Estimates, from a fitted model

ML-estimated refractive index:
LiBrO3: 1.71
Al1 As3 O9: 1.68
Ag1 Ni1 O4 Ta1: 2.20
NaTlF4: 1.52
H4 K2 O6 W1: 1.58
As1 F1 S4 Se3: 2.45
Au3 F21 Ir4: 2.11
C1 S1 Te1: 2.23
C2 O4 Sr2: 1.66
NaHfNO: 2.22
I1 O9 Pr1 Ti2: 2.12
As1 H4 N1 O3: 1.59
Cs0.06Rb0.94Br: 1.56
Tl2Cu2(SeO4)3: 1.90
Ga1 Ge1 N1 Sr2: 3.29
Li6PS5Cl0.95Br0.05: 1.93
CsNi0.99V0.01Cl3: 1.73
Fe1 O3 Te1: 2.17
K3Li3Ga2F12: 1.38
Cu0.552Cd0.273Ca0.0262Sr0.1487F2: 1.54
trigonal Br1 H18 Na1 O16 S1 Zn4 (No. 147): 1.56
Al1 Cs1 O4 Zr1: 1.76
Cl3 F4 N1 Ni1: 1.63
Ca3 Ga2 S12 Si3: 2.23